Estimated by a model fitted to DFT

Sb (0001) bonded to SrMoO4 (001) by ML-predicted r²SCAN+rVV10 (remark: this method failed a lab check: a work of adhesion's change between two substrates) → interface separation energy 0.27 J m-2
film of cubic LiGa (100) on cubic Co (111) by ML-predicted r²SCAN+rVV10 → work of separation per unit area 2.54 J m-2
film of monoclinic As2Te3 (001) on cubic GaP (100) by ML-predicted r²SCAN+rVV10 → work of separation per unit area 0.63 J m-2
film of tetragonal HfH2 (101) on cubic Si (111) by ML-predicted r²SCAN+rVV10 (remark: this method failed a lab check: work of separation) → work of separation per unit area 2.4 J m-2
Cmce LaOS(110) on I4/mmm OsAl2(101) by ML-predicted r²SCAN+rVV10 → work of separation per unit area 2.14 J m-2
Au (111) bonded to Pd2Si (10−11) by ML-predicted r²SCAN+rVV10 (remark: this method has passed no lab check, and failed one on pairs that react) → interface separation energy 2.27 J m-2
film of tetragonal NbAs (101) on rhombohedral Ba2BiSbO6 (10-11) by ML-predicted r²SCAN+rVV10 (remark: this method failed a lab check: work of separation) → work of separation per unit area 1.09 J m-2
film of tetragonal Pb2ZrTiO6 (100) [perovskite (110)] on tetragonal PbF4 (001) by ML-predicted r²SCAN+rVV10 → work of separation per unit area 1.22 J m-2
film of tetragonal TiAl3 (101) on tetragonal Ta2Se (001) by ML-predicted r²SCAN+rVV10 → work of separation per unit area 0.96 J m-2
Fm-3m TbAs(100) on P63/mmc Ti3Al(0001) by ML-predicted r²SCAN+rVV10 → work of separation per unit area 2.36 J m-2
film of cubic BaTe (100) on cubic SrN2O6 (100) by ML-predicted r²SCAN+rVV10 → work of separation per unit area 0.3 J m-2
film of trigonal SrSb2O6 (10-11) on orthorhombic Y3GaO6 (110) by ML-predicted r²SCAN+rVV10 → work of separation per unit area 1.35 J m-2